ML estimates for known or invented materials (not calculations)

When MgRhB4 in Cmmm is calculated with ML-DFT-r2SCAN, the resistivity times mean free path is 22.2 ×10⁻¹⁶ Ω m².
We ran ML-DFT-r2SCAN on Ca3Zr in P4/nmm and found that its resistivity times mean free path is 28.0 ×10⁻¹⁶ Ω m².